| Crystal | Space group | Case | Method | Remark | Result |
|---|---|---|---|---|---|
| orthorhombic Zr2Se(100) on top of hexagonal GaN(11-20) | - | - | ML-r²SCAN+rVV10 | this method failed a lab check | interface separation energy 1.98 J/m^2 |
| Sc5Sb3 | P63/mcm | scandium vacancy hopping, path: the easiest | ML-r²SCAN on a learned potential's paths | - | E_m 1.43 eV |